However they are worded, all statements below give machine-learned estimates of the named method's results, not calculations or measurements. Some random noise has been added.

In ML-estimated HSE06, the pairwise binding energy associated with an interstitial Nb atom in the first coordination shell of a single O atom replacing Se in ZnSe (F-43m) (remark: all defects neutral) is 1.3 eV.
The predicted best-site segregation energy (interface minus semiconductor interior) for the Zn (hcp)/Ge(001) heterointerface hosting In substituting for Ge (remark: an idealized interface), using ML-estimated r2SCAN, is -1.1 eV.
This section concerns Li(110) on B-ended aluminium diboride-type TiB2(0001) with B at a coverage of 3/4 ML trapped beneath the film (remark: not checked against measurements), whose interfacial work of separation in ML-estimated r2SCAN is 3.0 J/m².
The table lists the ML-estimated r2SCAN segregation energy (negative when the best interface site is more stable than a site inside the semiconductor) for an interface between Zr2Si and Ge(111) containing B on the Ge sublattice (remark: an idealized interface) as -0.80 eV.
The value we adopt for the ML-estimated HSE06 total neutral-cluster binding energy of a vacancy decorated with three C and one Be on adjacent substitutional sites in Ge is about 1.2 eV.
Modelling a film of NiAl(110) on Ti2N(110) (anti-rutile structure) with 4.8 atoms/nm² of H at the interface (remark: not checked against measurements) with ML-estimated r2SCAN, one finds that the relaxed separation energy per unit area is 1.5 J/m2.
The ML-estimated HSE06 functional places the pair binding energy (neutral charge states, negative if unbound) for a pair of adjacent defects in HfZrO4 (Pc) comprising a single Mn interstitial and one Zn atom in an interstitial position at 0.6 eV.
Based on ML-estimated r2SCAN, the work of adhesion (energy per area to part the interface into relaxed surfaces, leaving the impurity where the energy is lower) for rock salt-type HfN(001) covered first with B at a coverage of 0.44 ML and then with Cu(111) (remark: not checked against measurements) is estimated at about 2.8 J/m².
